Provenance: each value below was estimated by a machine-learned model emulating the named method, and none was calculated or measured. Some random noise has been added.

Note that the surrogate HSE06 hybrid DFT pair binding energy (energy of the isolated neutral defects minus that of the neutral pair) for the nearest-neighbour configuration of zirconium occupying one Mo site and a single indium atom replacing Mo in ML MoSe₂ is 1.32 eV.
The pair binding energy (neutral pair from neutral constituents, positive means attraction) for a Cd<sub>Zn</sub>-N<sub>S</sub> pair in cubic ZnS, according to surrogate HSE06 hybrid DFT, is 1.4 eV.
For a layer of Ni (111) on a substrate of TaN (001) (rock salt type) with nitrogen at 1/4 monolayer coverage sandwiched between them (remark: this method has passed no lab check, and failed one on pairs that react), we find the surrogate r2SCAN+rVV10 interfacial work of separation (both surfaces relaxed, impurity retained by the one that binds it more strongly) to be about 3.4 J/m2.
Surrogate r2SCAN meta-GGA relaxed separation energy per unit area for the Sn (100)/B-terminated aluminium diboride-structured ScB₂ (0001) stack with fluorine at 5.4 atoms per nm² between the layers (remark: not checked against measurements): 0.9 J/m2.
Modelling the Sc–Mn complex (Sc_i–Mn_i) in zinc blende Si0.5Ge0.5 (ordered mixed crystal) with surrogate HSE06 hybrid DFT, one finds that the binding energy (positive if they attract) (between neutral defects) is 1.55 eV.
Surrogate r2SCAN meta-GGA predicts the bulk-to-interface transfer energy (dopant energy at the best interface site minus that in the semiconductor) for bismuth substituting for Si at the boundary between Si (100) and a film of amorphous TiO₂ (remark: an idealized interface; a learned potential made the glass) to be -0.48 eV.
In this work, the trap binding energy (last interstitial only, all species neutral, positive if trapped) for the complex formed when an extra nickel atom between lattice sites joins a vacancy decorated with three Be on adjacent substitutional sites in diamond-cubic Ge (Fd-3m) at the surrogate HSE06 hybrid DFT level is 1.93 eV.
According to surrogate r2SCAN meta-GGA, the segregation energy for the Sc_i defect at the interface of Si (111) with an overlayer of Ir (remark: an idealized interface) equals about -2.64 eV.
The predicted binding energy (positive if they attract) (between neutral defects) for a Ge_N-Zn_i pair in sinoite (Si2N2O), using surrogate HSE06 hybrid DFT, is 4.6 eV.
The predicted best-site segregation energy for an interstitial niobium atom at the interface of Si (111) with an overlayer of PdTe (remark: an idealized interface), using surrogate r2SCAN meta-GGA, is about -1.7 eV.
Question: For substitutional bismuth on the Si site at the junction of VN (rock salt) and Si (110) (remark: an idealized interface), what is the interface segregation energy (referenced to the dopant inside the semiconductor, negative if the best interface site attracts it) in surrogate r2SCAN meta-GGA? Answer: -0.68 eV.
In the case of the tantalum interstitial at the interface that Si (100) forms with Zr₅Te₄ (remark: an idealized interface), the segregation energy (best interface site versus semiconductor bulk, negative values favour pile-up) from surrogate r2SCAN meta-GGA is -2.89 eV.
Surrogate HSE06 hybrid DFT | the vacancy-Sr pair (V$_{\mathrm{Sn}}$–Sr$_{\mathrm{Sn}}$) in cassiterite (stannic oxide) | pair binding energy (neutral defects, positive if bound) | -0.26 eV
For the interface segregation energy (referenced to the dopant inside the semiconductor, negative if the best interface site attracts it) for Mo₃Ge (A15) on Ge (110) with the zinc-on-Ge substitution at the interface (remark: an idealized interface), the surrogate r2SCAN meta-GGA value is -0.75 eV.
Surrogate HSE06 hybrid DFT E_bind for neutral pair from neutral constituents (energy released on pairing) for a pair made of a H interstitial defect and a Ru interstitial defect in disilicon dinitride oxide (Cmc21, no. 36): about 2.70 eV.
With surrogate r2SCAN meta-GGA, the interfacial work of separation (both surfaces relaxed, impurity retained by the one that binds it more strongly) for Ir (001) bonded to Co2Si-structured Ni₂Si (210) with a sheet density of 3.2e14 fluorine atoms per cm² in between (remark: not checked against measurements) is 2.4 J/m2.
Going by surrogate HSE06 hybrid DFT, the pairing energy (isolated neutral defects minus neutral pair, positive if bound) for substitutional carbon on the Se site and carbon at a site normally held by Se on neighbouring sites in ML MoSe₂ should be 0.8 eV.
